Properties predicted by machine learning (not simulated directly)

formula	theory	remark	dens. [g/cc]
amorphous 30.7B2O3–36.6SiO2–32.7CaO (mol%)	ML-r2SCAN+rVV10	a learned potential made the glass	2.4